A fitted model's guesses for known or invented materials

| Formula | Space group | Functional | Elastic constant C12 [GPa] |
|---|---|---|---|
| Na₂HgGe₃O₈ | P2₁ | ML-r2SCAN meta-GGA | 39 |
| La₂MgMnGa₂Fe₂ | I4/mmm | ML-r2SCAN meta-GGA | 28 |
| Ga₅Cu₂Ni₆Au | Cmcm | ML-r2SCAN meta-GGA | 140 |
| ZrHf₂Ni₂ | I4/mmm | ML-r2SCAN meta-GGA | 118 |